# Machine-learning estimates for materials that may not exist

ML-DFT (r2SCAN) predicts that SrPdZnSn2 (P4/nmm) has a sunlight absorbed by an opaque piece of 39.8 %.
ML-DFT (r2SCAN) predicts that BaSr5In6 (Cmmm) has a sunlight absorbed by an opaque piece of 34.6 %.